Surrogate-model predictions (not simulated directly):

crystal & space group & functional & ħω_p [eV] \\
\hline
Pt$_{2}$YSr & P4/mmm & ML-r2SCAN meta-GGA & 5.58 \\
MnLiH$_{3}$ & Pm$\bar{3}$m & ML-r2SCAN meta-GGA & 3.49 \\
GaAu$_{5}$Mg$_{4}$ & P4/mmm & ML-r2SCAN meta-GGA & 7.47 \\
ordered TaV$_{6}$Mo$_{0.5}$W$_{0.5}$ & P4mm & ML-r2SCAN meta-GGA & 5.03 \\